# ML estimates for real and hypothetical materials

[ML-DFT (r2SCAN)] Y2CuZn3Ga4 [P-4m2]: plasma frequency ω_p = 5.3 eV
[ML-DFT (r2SCAN)] BaAu2GaGe [I-4m2]: plasma frequency ω_p = 4.7 eV
[ML-DFT (r2SCAN)] Zr3Zn2 [C2/m, #12]: plasma frequency ω_p = 2.5 eV
[ML-DFT (r2SCAN)] La2AlSn8 [P4/mmm, #123]: plasma frequency ω_p = 5.0 eV
[ML-DFT (r2SCAN)] Sr2Pd3Zn5 [Ibam, #72]: plasma frequency ω_p = 3.9 eV
[ML-DFT (r2SCAN)] Sc2CoCuO [P4/mmm, #123]: plasma frequency ω_p = 3.4 eV
[ML-DFT (r2SCAN)] NbCr6SiB4 [P4mm, #99]: plasma frequency ω_p = 2.7 eV
[ML-DFT (r2SCAN)] ZrGeHRu2Pt2 [P4/mbm]: plasma frequency ω_p = 3.6 eV
[ML-DFT (r2SCAN)] Ho2Pt [Pnma, #62]: plasma frequency ω_p = 2.6 eV
[ML-r2SCAN+rVV10] Hf12ZnPtN6 [Im-3m, #229]: plasma frequency ω_p = 2.7 eV
[ML-DFT (r2SCAN)] Zr5FePt2 [Pbam, #55]: plasma frequency ω_p = 2.4 eV
[ML-DFT (r2SCAN)] Ca3Cr3Te4 [I-43d, #220]: plasma frequency ω_p = 1.1 eV
[ML-DFT (r2SCAN)] Ba7Si12Ir3Pt7Au3 [Pmm2, #25]: plasma frequency ω_p = 3.4 eV
[ML-DFT (r2SCAN)] HfZn2In2Pd [P4mm, #99]: plasma frequency ω_p = 4.8 eV
[ML-DFT (r2SCAN)] Pd8ZnSi2 [C2/m, #12]: plasma frequency ω_p = 4.7 eV
[ML-DFT (r2SCAN)] PrMgGe [P4/nmm, #129]: plasma frequency ω_p = 2.6 eV
[ML-DFT (r2SCAN)] Ga10CoCu14Ru7 [I4/mmm, #139]: plasma frequency ω_p = 3.6 eV
[ML-DFT (r2SCAN)] Mg6In2AgAu4 [Pmmm, #47]: plasma frequency ω_p = 7.2 eV
[ML-DFT (r2SCAN)] Y24Ge17Bi2Te22S3 [P-3]: plasma frequency ω_p = 1.7 eV
[ML-DFT (r2SCAN)] Ca3LaFe12Si10P3 [P3m1]: plasma frequency ω_p = 1.7 eV
[ML-DFT (r2SCAN)] Co2InSn [Fm-3m, #225]: plasma frequency ω_p = 5.0 eV
[ML-DFT (r2SCAN)] CaEu5Ag4 [P4mm, #99]: plasma frequency ω_p = 3.0 eV
[ML-DFT (r2SCAN)] Ni4La2Rh3 [C2/m, #12]: plasma frequency ω_p = 2.8 eV
[ML-DFT (r2SCAN)] TiWN4 [Immm]: plasma frequency ω_p = 2.2 eV